Calculated results with some random noise added

A Ti_Hf substitution in HfO2 (Pca21) was studied in approximate HSE06, where its location of ε(+1/0) above the valence band edge equals 0.42 eV.